A fitted model's guesses for materials that may not exist (not first-principles results):

At the ML-DFT-r2SCAN level, Y3Ta33AlO3 [Cmmm] shows a ρλ product along the best axis of 8.5 ×10⁻¹⁶ Ω m².